Rough figures, taken from calculations and perturbed at random.

If approximate DFT (r2SCAN) is used for an oxygen divacancy in rhombohedral perovskite lanthanum aluminium oxide, the resulting ε(0/+) − E$_v$ is about 3.33 eV.
For the barrier to long-range migration in three dimensions of vacancy-mediated silicon diffusion on the indium sublattice in diindium trioxide (Ia$\bar{3}$, no. 206, bixbyite, q = -2), approximate DFT (r2SCAN) yields about 1.9 eV.
In this work, the valence-band offset (BiITe minus LaOBr) for monolayer LaOBr stacked on monolayer BiITe (remark: this method failed a lab check: barrier for holes) at the approximate r2SCAN+rVV10 with HSE06 band edges level is about 2.04 eV.
Going by approximate DFT (r2SCAN), the migration barrier at least along [1 2 0] for Sb migration by the vacancy mechanism in SiC (P63mc, 4H, on Si's site, paired with a vacancy of Si, charge -2, unpaired electrons: 1) should be 2.5 eV.
The approximate r2SCAN with HSE06 band edges functional places the φ$_{Bn}$ for VPt$_3$ on an O-terminated diamond(110) substrate (remark: this method failed its lab check) at 3.6 eV.
For the ε(2+/3+) − E$_v$ for an oxygen divacancy in monoclinic hafnium(IV) oxide, the approximate hybrid DFT (HSE06) value is 3.93 eV.
